Rough figures, taken from calculations and perturbed at random

approximate HSE06 gives a Na interstitial in quartz (SiO2) [P3221] (remark: the host may rearrange around Na_i(-1)) an energy of the +1/-1 transition above the valence band top of 6.2 eV.